Machine-learning estimates for possibly hypothetical materials:

We ran ML-r2SCAN on orthorhombic Na3Zr4Ge2N9 (space group Cmc2_1, #36) and found that its high-frequency dielectric constant ε_∞ (r2SCAN) is 6.64.
When antisite Ca on the Te sublattice in orthorhombic CaAgScTe3 (space group Cmcm, #63) is calculated with ML-HSE06 (remark: further charges may be stable), the ε(+/0) − E_v is 0.75 eV.
When tetragonal Pa9Ru (space group P4/m, #83) is calculated with ML-r2SCAN, the ΔE_f is -0.02 eV/atom.
When tetragonal antimony monoiodide (space group I4/mmm, #139) is calculated with ML-r2SCAN, the hole effective mass is 0.35 m_0.
We ran ML-r²SCAN+rVV10 on Sr2CuGe2O7 (space group P-421m) and found that its G-modulus is 34.2 GPa.
When a-Ga15Ge18Te7Se60 (at.%) is calculated with an ML model of a learned potential, the density (d) is 4.38 g/cc.
We ran ML-r²SCAN+rVV10 on amorphous Ga46N21Ge19Si14 oxide (remark: a learned potential made the glass) and found that its E-modulus is 71 GPa.
We ran ML-r²SCAN+rVV10 on YCdSnSbO7 (space group Imma) and found that its ΔE_f is -2.26 eV/atom.
We ran ML-r2SCAN on tetragonal ErCoIn5 (space group P4/mmm, #123) and found that its G-modulus is 40.6 GPa.
We ran ML-r²SCAN with hybrid band edges on the a-Ho2Si2O7/monolayer WS2 heterojunction (remark: a learned potential made the glass; this method failed a lab check; 4f levels left out) and found that its ΔE_c (Ho2Si2O7 minus WS2) is 2.53 eV.
We ran ML-r²SCAN+rVV10 on Fm-3m LaMg3(111) on Fm-3m BaS(100) (remark: this method failed a lab check) and found that its work per unit area to separate the interface into two free surfaces is 0.77 J m⁻².
We ran ML-r²SCAN+rVV10 on cubic CoSi2(111) on orthorhombic OsP2(010) (remark: this method failed a lab check) and found that its work per unit area to separate the interface into two free surfaces is 2.37 J m⁻².
When the Cd0.3125Mg0.6875S/In0.0625Al0.4375Ga0.5As0.8125P0.1875 heterojunction, pseudomorphic on Ge(110) is calculated with ML-HSE06+SOC (remark: this method failed a lab check), the conduction band step from Cd0.3125Mg0.6875S to In0.0625Al0.4375Ga0.5As0.8125P0.1875 is 0.32 eV.
When a-SiO2–SrO–ZrO2 (49 mol% SiO2, 40 mol% SrO, 11 mol% ZrO2) is calculated with ML-r²SCAN+rVV10 (remark: a learned potential made the glass), the E-modulus is 67 GPa.
When Ni(111) on Zr-terminated ZrB2(0001) (aluminium diboride structure) is calculated with ML-r²SCAN+rVV10 (remark: this method failed a lab check), the reversible work per unit area to separate the interface into two free surfaces is 5.07 J m⁻².
When the Mg(10-10)/monolayer HfS2 junction is calculated with ML-r²SCAN+rVV10, the unrelaxed work of adhesion is 0.83 J m⁻².
When the VN(100)/monolayer Sb2Te3 junction is calculated with ML-r²SCAN+rVV10 with HSE06 band edges (remark: this method failed a lab check), the barrier height Φ_Bn is -0.31 eV.
When monoclinic La2Ir3Al4Si (space group P2_1/m, #11) is calculated with ML-r2SCAN, the plasma energy is 3.52 eV.
When a cubic CeO2(111)/tetragonal NaMgAs(001) heterostructure is calculated with ML-r²SCAN+rVV10 with HSE06 band edges, the valence band step from NaMgAs to CeO2 is -2.76 eV.
When HfCo/Si(111), with F segregation is calculated with ML-r²SCAN with HSE06 band edges (remark: this method failed a lab check), the barrier height Φ_Bn is 0.40 eV.
When orthorhombic ZnGeSe2 (space group Pna2_1, #33) is calculated with ML-HSE06, the predicted band gap is 1.84 eV.
We ran ML-r2SCAN on monoclinic CaGaGeF (space group P2_1/c, #14) and found that its hole effective mass is 0.36 m_0.
When cubic Sc4AgAl12 (space group Im-3m, #229) is calculated with ML-r2SCAN, the bulk modulus B is 91 GPa.
When Ru in Ti at 500 K is calculated with ML-r2SCAN, the free energy of solute segregation to grain boundaries is -0.54 eV.
We ran ML-r²SCAN+rVV10 with HSE06 band edges on the tetragonal Sn(101)/rhombohedral GeSb2Te4(0001) interface (remark: this method failed a lab check) and found that its barrier height Φ_Bn is -0.07 eV.
We ran ML-r²SCAN+rVV10 on tetragonal SrNb4O6(001) on rhombohedral RhF3(01-12) (remark: this method failed a lab check) and found that its work per unit area to separate the interface into two free surfaces is 2.52 J m⁻².
We ran ML-r2SCAN on amorphous SiO2/HfO2 with an oxide layer of 50% B and 50% In (remark: a learned potential made the glass; this method failed a lab check; the HfO2 is largely crystalline) and found that its ΔV_T is -0.122 V.
We ran ML-r²SCAN+rVV10 on cubic LaPt2(100) on trigonal CaMg2Sb2(10-11) (remark: this method failed a lab check) and found that its work per unit area to separate the interface into two free surfaces is 1.52 J m⁻².
We ran ML-r²SCAN+rVV10 with HSE06 band edges on a tetragonal Ba4As2O(001)/cubic BaSnO3(100) heterostructure and found that its valence band step from BaSnO3 to Ba4As2O is 3.08 eV.
We ran ML-r2SCAN on monoclinic Lu4CdHg2Te2S7 (space group Cc, #9) and found that its high-frequency dielectric constant ε_∞ (r2SCAN) is 7.14.
When the orthorhombic LaZn3As3 (010) surface (space group Ama2, #40) is calculated with ML-r²SCAN+rVV10, the VBM depth below vacuum is 4.58 eV.
We ran ML-r2SCAN on monoclinic SiAg(SeO4)2 (space group C2/m, #12) and found that its hole effective mass is 5.3 m_0.